Surrogate-model predictions

Cu2O (Pn-3m), C-on-O substitution immediately neighbouring the Ni_Cu substitutional defect
functional: surrogate HSE06
energy released by the reaction C_O(-1) + Ni_Cu(0) → C_O–Ni_Cu(-1): 0.78 eV

SiC, Mo_C–V_C complex, q = -2, 4H
functional: ML-r2SCAN
diffusion barrier: 4.2 eV

In2O3 (Ia-3), Cr on interstitial sites with charge +2, bixbyite
functional: ML-HSE06
migration barrier: 1.03 eV

theta-Al2O3, Cu_i defect with an extra Na atom between lattice sites as its nearest neighbour
functional: ML-estimated HSE06
binding energy evaluated at the conduction band's bottom: 0.84 eV

HfO2 (Pca21), oxygen on the hafnium site next to interstitial manganese
functional: ML-predicted HSE06
charge-conserving binding energy for O_Hf(-4) + Mn_i(0) → O_Hf–Mn_i(-4): 2.66 eV

Hf0.5Zr0.5O2 in hafnia's polar orthorhombic form, with Hf and Zr in alternate (001) planes, single Cd atom replacing Zr with substitutional P on the O site as its nearest neighbour
functional: ML-estimated HSE06
remark: shallow levels aren't counted
transition level below conduction band (+3/+1): 2.98 eV

wurtzite GaN, one Sr atom in place of a host Ga atom and Fe occupying one Ga site on neighbouring sites
functional: ML-estimated HSE06
binding energy when E_F lies at the valence band's top: 0.4 eV

diamond, +1 state of Bi on C moving with a neighbouring V_C
functional: surrogate r2SCAN
hopping barrier for long-range diffusion: 11 eV

CuAu-I ordered InGaAs2 (P-4m2), interstitial Cu next to interstitial vanadium (V, which isn't a vacancy), an ordered alloy
functional: surrogate HSE06
binding energy E_b (positive if bound) for Cuᵢ (q = +1) + vanadiumᵢ (q = +1) -> (Cuᵢ–vanadiumᵢ) (q = +2): 0.04 eV

rutile TiO2, substitutional P on the O site next to an interstitial H atom
functional: ML-predicted HSE06
binding energy with the Fermi level at mid-gap: 0.23 eV

monoclinic ZrO2, Cl on O's site next to Si on O's site
functional: estimated HSE06
remark: shallow levels aren't counted
-1/-2 level relative to the VBM: 5.1 eV

α-quartz GeO2, vacancy left by a missing Ge atom next to a single Ti atom replacing Ge
functional: estimated HSE06
Fermi-level-dependent binding energy at mid-gap: 1.07 eV

h-BN (P63/mmc), nearest-neighbour pair of O occupying one N site and P occupying one N site
functional: surrogate HSE06
binding energy for all-neutral constituents: 0.49 eV

β-Si3N4 (P63/m), substitutional Sb on the Si site paired with B substituting for Si at nearest-neighbour distance
functional: ML-estimated HSE06
remark: shallow levels aren't counted
transition level above valence band (0/-2): 4.02 eV

wurtzite AlN, Si substituting for N and the Fe_Al substitutional defect on neighbouring sites
functional: ML-HSE06
remark: shallow levels aren't counted
transition level above valence band (+3/+2): 0.86 eV

α-quartz SiO2, interstitial copper next to a potassium interstitial
functional: estimated HSE06
binding energy (positive if they attract) (Cu_i(-1) + K_i(+1) → Cu_i–K_i(0)): 1.93 eV

zinc-blende GaAs, Ta substituting for Ga paired with Ga on the As sublattice at nearest-neighbour distance
functional: ML-predicted HSE06
remark: shallow levels aren't counted
0/-1 level relative to the VBM: 1.21 eV

ZnO (P63mc), interstitial Al atom with charge +1, wurtzite
functional: ML-r2SCAN
migration enthalpy: 1.14 eV

Si-I, nearest-neighbor pair of an iron atom at an interstitial site and a zinc atom occupying a silicon site
functional: ML-estimated HSE06
binding energy (positive if they attract) (Fermi level at the valence band's top): 1.13 eV

zinc-blende ZnSe, Fe atom at an interstitial site next to a H atom at an interstitial site
functional: ML-predicted HSE06
remark: shallow levels aren't counted
E_C − ε(+1/0): 0.97 eV

bulk 2H-MoS2, Be_Mo substitutional defect and one P atom in place of a host S atom side by side
functional: estimated HSE06
remark: shallow levels aren't counted
ε(0/-1) above the valence band maximum: 0.23 eV

hexagonal La2O3 (P-3m1), K interstitial beside Te in place of one O atom
functional: ML-HSE06
energy released by the reaction Te_O(-2) + K_i(-1) → Te_O–K_i(-3): 0.38 eV